Estimated by a model fitted to DFT

Q: What does estimated r2SCAN+rVV10 give for Cu(111) with a TaC(100) overlayer?
A: The work of separation is 2.4 J/m².